Machine-learning estimates, not calculations

When a Sc(Si)-Si(i) pair in zircon-type HfSiO4 is calculated with ML-estimated HSE (remark: shallow levels aren't counted), the (3+/+) CTL above the VBM is 4.16 eV.
When a Fe(Zr)-Y(Hf) pair in monoclinic HfZrO4 (Pc) (alloy in an ordered configuration) is calculated with estimated HSE (remark: shallow levels aren't counted), the (2+/+) CTL above the VBM is 0.35 eV.
When As on N's site next to S on N's site in wurtzite AlN (P63mc) is calculated with surrogate HSE (remark: shallow levels aren't counted), the (2+/+) CTL above the VBM is 0.98 eV.
When a Ga(Y)-Ni(i) pair in cubic Y2O3 (Ia-3) is calculated with estimated HSE (remark: shallow levels aren't counted), the (2+/+) CTL above the VBM is 2.01 eV.
When a vacancy of O next to interstitial C in rutile TiO2 (P42/mnm) is calculated with surrogate HSE (remark: shallow levels aren't counted), the (6+/4+) CTL above the VBM is 1.91 eV.
When an I(As)-v(Ga) pair in GaAs is calculated with estimated HSE (remark: shallow levels aren't counted), the (0/-) CTL above the VBM is 0.24 eV.
We ran surrogate HSE on a Ba(Ga)-Mg(Ga) pair in GaN (remark: shallow levels aren't counted) and found that its (-/2-) CTL above the VBM is 1.69 eV.
We ran ML-estimated HSE on Lu on Hf's site next to Si on O's site in HfO2 (Pca21) (remark: shallow levels aren't counted) and found that its (-/2-) CTL above the VBM is 3.63 eV.
When a Re(Ge)-F(i) pair in Ge is calculated with surrogate HSE (remark: shallow levels aren't counted), the (2+/+) CTL above the VBM is 0.38 eV.
We ran ML-HSE on a Cl(O)-Fe(Al) pair in α-Al2O3 (remark: shallow levels aren't counted) and found that its (0/-) CTL above the VBM is 6.84 eV.
We ran estimated HSE on a Li(Ge)-W(Ge) pair in quartz-type GeO2 (remark: shallow levels aren't counted) and found that its (+/0) CTL above the VBM is 2.06 eV.
We ran ML-predicted HSE on a Te(C)-C(i) pair in 4H-SiC (remark: shallow levels aren't counted) and found that its (3+/2+) CTL above the VBM is 0.47 eV.